Machine-learning estimates, not calculations

| Crystal | Symmetry | System | Method | Result |
|---|---|---|---|---|
| rutile GeO2 | - | P-on-Ge substitution with one Mo atom in place of a host Ge atom as its nearest neighbour | estimated HSE06 | neutral complex dissociation energy 0.69 eV |
| wurtzite GaN | P63mc | K substituting for Ga and the F-on-N substitution on neighbouring sites | ML-predicted HSE06 | binding energy associated with F_N(+2) + K_Ga(-1) → F_N–K_Ga(+1) 2.47 eV |